An O-on-F substitution in MgBaF4 (space group Cmc2_1) (defect formation energy minimized over growth conditions) was studied in ML-r2SCAN with HSE06 band edges (remark: further charges may be stable), where its formation energy with Fermi level at valence band top (charge +1) equals -0.19 eV. Within ML-r2SCAN+rVV10 with HSE06 band edges, K on Cd's site in K4CdAs2 (space group R-3m) (in the growth that favours it most) (remark: further charges may be stable) is found to have a formation energy with Fermi level at valence band top (charge +1) of -0.23 eV. Within ML-r2SCAN with HSE06 band edges, S on Ge's site in Ge2TeS (space group P-4m2) (in the growth that favours it most) (remark: further charges may be stable) is found to have a formation energy with Fermi level at valence band top (charge +1) of 1.79 eV. An Al interstitial in AlSc3O6 (space group Cmc2_1) (defect formation energy minimized over growth conditions) was studied in ML-r2SCAN with HSE06 band edges (remark: further charges may be stable), where its formation energy with Fermi level at valence band top (charge +1) equals 1.04 eV. An interstitial H atom in Al2TaNaO6 (space group Pmn2_1) (defect formation energy minimized over growth conditions) was studied in ML-r2SCAN with HSE06 band edges (remark: further charges may be stable), where its formation energy with Fermi level at valence band top (charge +1) equals -2.07 eV. A F-on-Se substitution in Ba3P2Se8 (space group P2_1/c) (defect formation energy minimized over growth conditions) was studied in ML-r2SCAN+rVV10 with HSE06 band edges (remark: further charges may be stable), where its formation energy with Fermi level at valence band top (charge +1) equals 0.39 eV. An interstitial H atom in Te2O3 (space group Pccn) (defect formation energy minimized over growth conditions) was studied in ML-r2SCAN with HSE06 band edges (remark: further charges may be stable), where its formation energy with Fermi level at valence band top (charge +1) equals -0.84 eV. Interstitial H in NbO3 (space group P21/c) (in the growth that favours it most) was studied in ML-r2SCAN+rVV10 with HSE06 band edges (remark: further charges may be stable), where its formation energy with Fermi level at valence band top (charge +1) equals -1.94 eV. O on P's site in AlP (space group F-43m) (in the growth that favours it most) was studied in ML-r2SCAN with HSE06 band edges (remark: further charges may be stable), where its formation energy with Fermi level at valence band top (charge +1) equals 1.38 eV. An interstitial H atom in Sn2TiO4 (space group P4_2/mbc) (defect formation energy minimized over growth conditions) was studied in ML-r2SCAN with HSE06 band edges (remark: further charges may be stable), where its formation energy with Fermi level at valence band top (charge +1) equals 0.02 eV. Within ML-r2SCAN with HSE06 band edges, a Si-on-Ga substitution in Ga2AsP (space group P-4m2) (defect formation energy minimized over growth conditions) (remark: further charges may be stable) is found to have a formation energy with Fermi level at valence band top (charge +1) of -0.52 eV. A F-on-S substitution in AlCd2AgS4 (space group I-42m) (defect formation energy minimized over growth conditions) was studied in ML-r2SCAN with HSE06 band edges (remark: further charges may be stable), where its formation energy with Fermi level at valence band top (charge +1) equals 0.21 eV. An interstitial H atom in cubic diamond (C) (defect formation energy minimized over growth conditions) was studied in ML-r2SCAN with HSE06 band edges (remark: further charges may be stable), where its formation energy with Fermi level at valence band top (charge +1) equals 3.56 eV. A N-on-O substitution in PdLi2O2 (space group Immm) (defect formation energy minimized over growth conditions) was studied in ML-r2SCAN with HSE06 band edges (remark: further charges may be stable), where its formation energy with Fermi level at valence band top (charge +1) equals 2.56 eV. Within ML-r2SCAN with HSE06 band edges, Se on Si's site in Zn2Si2AsP3 (space group C2) (in the growth that favours it most) (remark: further charges may be stable) is found to have a formation energy with Fermi level at valence band top (charge +1) of 1.64 eV. An interstitial H atom in In3LiP2Se2 (space group P-4m2) (defect formation energy minimized over growth conditions) was studied in ML-r2SCAN+rVV10 with HSE06 band edges (remark: further charges may be stable), where its formation energy with Fermi level at valence band top (charge +1) equals 0.41 eV. Zn on Sn's site in Al2Sn(BO3)2F2 (space group I41/amd) (in the growth that favours it most) was studied in ML-r2SCAN with HSE06 band edges (remark: further charges may be stable), where its formation energy with Fermi level at valence band top (charge +1) equals 0.70 eV. Within ML-r2SCAN with HSE06 band edges, a Sb-on-Ge substitution in Ca3SrGe2 (space group Pmc2_1) (defect formation energy minimized over growth conditions) (remark: further charges may be stable) is found to have a formation energy with Fermi level at valence band top (charge +1) of -0.30 eV. Within ML-r2SCAN+rVV10 with HSE06 band edges, an Al-on-Mg substitution in Sn2BeMgAs4 (space group I-4) (defect formation energy minimized over growth conditions) (remark: further charges may be stable) is found to have a formation energy with Fermi level at valence band top (charge +1) of -0.57 eV. N on O's site in CaS3O10 (space group P21/c) (in the growth that favours it most) was studied in ML-r2SCAN with HSE06 band edges (remark: further charges may be stable), where its formation energy with Fermi level at valence band top (charge +1) equals 2.58 eV. Within ML-r2SCAN with HSE06 band edges, Sb on Sn's site in Ca2TiSnSi2O10 (space group P-1) (in the growth that favours it most) (remark: further charges may be stable) is found to have a formation energy with Fermi level at valence band top (charge +1) of -3.48 eV. F vacancy in BaMgSbF (space group P4/nmm) (in the growth that favours it most) was studied in ML-r2SCAN with HSE06 band edges (remark: further charges may be stable), where its formation energy with Fermi level at valence band top (charge +1) equals -0.67 eV. A Cl-on-O substitution in SnHf3O8 (space group P2) (defect formation energy minimized over growth conditions) was studied in ML-r2SCAN with HSE06 band edges (remark: further charges may be stable), where its formation energy with Fermi level at valence band top (charge +1) equals -1.14 eV. Within ML-r2SCAN with HSE06 band edges, a Cl-on-O substitution in Mg5B3O9F (space group Pnma) (defect formation energy minimized over growth conditions) (remark: further charges may be stable) is found to have a formation energy with Fermi level at valence band top (charge +1) of -1.43 eV. Within ML-r2SCAN+rVV10 with HSE06 band edges, the Ga vacancy in GaAg3SrSe4 (space group Pca2_1) (defect formation energy minimized over growth conditions) (remark: further charges may be stable) is found to have a formation energy with Fermi level at valence band top (charge +1) of 1.37 eV. A W-on-Nb substitution in NbCsB2O6 (space group Pmn2_1) (defect formation energy minimized over growth conditions) was studied in ML-r2SCAN with HSE06 band edges (remark: further charges may be stable), where its formation energy with Fermi level at valence band top (charge +1) equals -3.57 eV. A Se interstitial in GaFeSe3 (space group Cc) (defect formation energy minimized over growth conditions) was studied in ML-r2SCAN+rVV10 with HSE06 band edges (remark: further charges may be stable), where its formation energy with Fermi level at valence band top (charge +1) equals 1.14 eV. An interstitial H atom in Ga5As3S3 (space group Pmm2) (defect formation energy minimized over growth conditions) was studied in ML-r2SCAN with HSE06 band edges (remark: further charges may be stable), where its formation energy with Fermi level at valence band top (charge +1) equals 0.02 eV. Within ML-r2SCAN with HSE06 band edges, interstitial H in ZnGa3ON3 (space group P1) (in the growth that favours it most) (remark: further charges may be stable) is found to have a formation energy with Fermi level at valence band top (charge +1) of -0.41 eV. Within ML-r2SCAN with HSE06 band edges, the Li vacancy in BeLiN (space group P4/nmm) (defect formation energy minimized over growth conditions) (remark: further charges may be stable) is found to have a formation energy with Fermi level at valence band top (charge +1) of 2.26 eV. Within ML-r2SCAN with HSE06 band edges, N vacancy in CaTiN2 (space group P63/mmc) (in the growth that favours it most) (remark: further charges may be stable) is found to have a formation energy with Fermi level at valence band top (charge +1) of -0.78 eV. An interstitial H atom in WSr3O6 (space group R-3) (defect formation energy minimized over growth conditions) was studied in ML-r2SCAN with HSE06 band edges (remark: further charges may be stable), where its formation energy with Fermi level at valence band top (charge +1) equals -2.22 eV.